ML estimates for possibly hypothetical materials (not simulated directly)

According to ML-r2SCAN+rVV10, In₈N₇P in F-43m has a mean linear thermal expansion at 300 K of 3.9 ppm/K.
At the ML-r2SCAN with hybrid band edges level, amorphous Ge0.7Er0.3O1.85 on InGaAs2 (remark: a learned potential made the glass; this method failed a lab check; 4f levels left out) shows an electron barrier of 1.85 eV.
According to ML-r2SCAN, a (111)-oriented surface of sodium magnesium hydride (Na₂MgH₄) in Pnma has a surface energy of 0.38 J/m2.
According to ML-r2SCAN+rVV10 with HSE06 band edges, the fluorine vacancy (V_F) in mercury tin fluoride (HgSn₂F₆) in P-1 (remark: further charges may be stable) has a transition level above valence band (+1/0) of 1.98 eV.
According to ML-LDA, La₃Al₂In₂NiPd₂ in Cmcm has a shear modulus of 33.1 GPa.
At the ML-r2SCAN level, NiSi₂ on top of c-BN(110) shows an interface energy of 3.53 J/m².
According to ML-r2SCAN with HSE06's shift, Bi-Mg-O glass (cation ratio Bi:Mg = 88:12) (remark: a learned potential made the glass; this method failed a lab check) has an estimated Tauc gap of 2.99 eV.
According to ML-r2SCAN, the CuZr–Al₂O₃ interface (remark: a learned potential made the glass) has a unrelaxed work of separation of 2.91 J/m².
According to ML-r2SCAN+rVV10, lanthanum titanium tantalum oxide glass (La₀.₅₃Ti₀.₄₁Ta₀.₀₆O₁.₇₆₅) (remark: a learned potential made the glass) has a density of 5.61 g/cm³.
At the ML-r2SCAN level, K₄LiMgTaNiAs₄ in I222 shows a bulk modulus of 28.3 GPa.
According to ML-r2SCAN, intermetallic Hf₆Al₆In₅Ga₆ in Pbam has a plasma frequency of 3.88 eV.
At the ML-r2SCAN+U level, nickel niobium vanadium oxide (Ni₄Nb₇VO₂₄) in Pnma shows a shear modulus of 73 GPa.